Formula, Symmetry, Case, Theory, Remark, Result
"a-Se-Ta-Ga (34 at.% Ta and 13 at.% Ga, balance Se)", -, -, ML-r2SCAN+rVV10, a learned potential made the glass, CN_avg 5.9
LaTiSi (lanthanum titanium silicide), "P4/nmm, No. 129", -, ML-r2SCAN, -, imaginary part of the dielectric constant due to interband transitions at 1.25 eV 20.3
Sr4CdTe4Se, "Imm2, No. 44", "point defect Cd_Sr, in the growth regime where the defect forms most readily", ML-r2SCAN+rVV10 with HSE06 band edges, further charges may be stable, defect formation energy at the valence band maximum (q = 0) 0.66 eV
Ag-Sc-Pt-In compound AgScPt2In2, "P-3m1, No. 164", -, ML-r2SCAN, -, total density of states (TDOS) at EF 0.410 per eV per atom